crystal  symmetry  case  functional  remark  result
ScTaO4  P2/c  Co on Sc's site, in the growth that favours it most  ML-r2SCAN with HSE06 band edges  further charges may be stable  formation energy with Fermi level in mid gap 0.4 eV
CsLiCdTe2  Cccm  Cr on Li's site, in the growth that favours it most  ML-r2SCAN+rVV10 with HSE06 band edges  further charges may be stable  formation energy with Fermi level in mid gap 1.0 eV
Na3NbSe4  P-43m  Na vacancy, in the growth that favours it most  ML-r2SCAN+rVV10 with HSE06 band edges  further charges may be stable  formation energy with Fermi level in mid gap 0.6 eV
Sr2LuGaSe5  Cmc21  Se on Lu's site, in the growth that favours it most  ML-r2SCAN+rVV10 with HSE06 band edges  further charges may be stable  formation energy with Fermi level in mid gap 1.3 eV
rhombohedral nickel titanium oxide  No. 148  point defect V_{Ni}, at the defect's most favorable μ limit  ML-r2SCAN with HSE06 band edges  further charges may be stable  formation energy with Fermi level in mid gap 1.5 eV
monoclinic In₇AlO₁₂  No. 15  point defect Oᵢ, at the defect's most favorable μ limit  ML-r2SCAN with HSE06 band edges  further charges may be stable  formation energy with Fermi level in mid gap 2.8 eV
alpha-BaSn(PO₄)₂  -  point defect In_{Sn}, at the defect's most favorable μ limit  ML-r2SCAN with HSE06 band edges  further charges may be stable  formation energy with Fermi level in mid gap -0.1 eV
HoTaO4  C2/c  Zr on Ho's site, in the growth that favours it most  ML-r2SCAN with HSE06 band edges  further charges may be stable  formation energy with Fermi level in mid gap -1.1 eV
monoclinic CaTe₂O₅  No. 14  point defect Ru_{Te}, at the defect's most favorable μ limit  ML-r2SCAN with HSE06 band edges  further charges may be stable  formation energy with Fermi level in mid gap 2.5 eV
IrAs3  Im-3  P on As's site, in the growth that favours it most  ML-r2SCAN with HSE06 band edges  further charges may be stable  formation energy with Fermi level in mid gap 0.0 eV
monoclinic LaSc₃Se₆  No. 11  point defect Bi_{Se}, at the defect's most favorable μ limit  ML-r2SCAN+rVV10 with HSE06 band edges  further charges may be stable  formation energy with Fermi level in mid gap 1.3 eV
orthorhombic BaLaSbO₅  No. 38  point defect Cuᵢ  an ML model of the study of a defect (r2SCAN, against HSE06's band edges, with one trapped carrier's self-interaction removed)  further charges may be stable  defect's formation energy in mid-gap, under the growth that favours it 1.6 eV